Q: What does ML-r2SCAN give for La2Pt4Al3 [Cmce]?
A: The bare plasma frequency ω<sub>pl</sub> is 2.9 eV.